Formula & Space group & Case & Method & Remark & Result \\
\hline
Fd-3m Si(100) on Pnnm CaCl2(110), fit 3 & - & - & ML-r2SCAN+rVV10 with HSE06 band edges & - & hole barrier from Si into CaCl$_2$ 3.71 eV \\
PbSn0.5Ti0.5O3/Ba0.5Sr0.5Sn0.25Ti0.75O3 on Ba0.5Pb0.5TiO3(001) & - & - & an ML model of a dielectric-dependent hybrid+SOC & this method failed a lab check & electron barrier from PbSn$_{0.5}$Ti$_{0.5}$O$_3$ into Ba$_{0.5}$Sr$_{0.5}$Sn$_{0.25}$Ti$_{0.75}$O$_3$ -0.36 eV \\
Ba2PdZn & R3m & (01-12) surface & ML-r2SCAN+rVV10 & - & workfunction 2.44 eV \\
Rb$_2$CaCe$_2$S$_6$ & C2/m, No. 12 & - & ML-HSE06 & - & ε$_∞$ 4.57 \\
Co$_4$AgSe$_8$ & F-43m, No. 216 & - & ML-r2SCAN & - & rigidity modulus 17.6 GPa \\
(301) SrAu$_4$Al$_2$ surface & I4/mmm, No. 139 & - & ML-r2SCAN & - & γ$_{surf}$ 0.82 J m⁻² \\
beta-bismuth tetratitanate & - & - & ML-HSE06 & - & ε$_∞$ 5.53 \\
ruthenium aluminide (110) coating on lithium tantalate (10−10) (lithium niobate type) & - & - & ML-r2SCAN+rVV10 & this method failed a lab check & ideal work of separation 1.33 J m⁻² \\
W$_4$Al$_3$B$_4$ & Immm, No. 71 & - & ML-r2SCAN, quasi-harmonic to first order & - & r²SCAN orientation-averaged coefficient of linear thermal expansion at 300 K 6.3 10⁻⁶/K \\
Ca3Ti2Al4Te6 & I4/mmm & Al migration by the vacancy mechanism, path: the easiest & ML-r2SCAN on a learned potential's paths & - & migration barrier 1.01 eV \\
Bi$_3$InSn$_2$Se$_8$ & C2/m, No. 12 & europium atom occupying an indium lattice site ($\mathrm{Eu_{In}}$) & ML-r2SCAN+rVV10 with HSE06 band edges & further charges may be stable & (-/0) acceptor level above the valence band 0.23 eV \\
PdSn$_4$ contact on zinc oxide (10-10) & - & - & ML-r2SCAN with HSE06 band edges & this method failed a lab check & n-type Schottky barrier -0.06 eV \\
Ge2SbS3 & Pm & - & ML-r2SCAN & - & bare plasma frequency ω$_{pl}$ 3.18 eV \\
RbFeN$_2$ & Fd-3m, No. 227 & - & ML-HSE06 & - & estimated electronic band gap 0.06 eV \\
calcium metagermanate & P-1, No. 2 & aluminum atom occupying a germanium lattice site ($\mathrm{Al_{Ge}}$) & ML-r2SCAN with HSE06 band edges & further charges may be stable & (-/0) acceptor level above the valence band 1.43 eV \\
(PH$_4$)$_2$KGaF$_6$ & Fm-3m, No. 225 & - & ML-HSE06 & - & ε$_∞$ 2.08 \\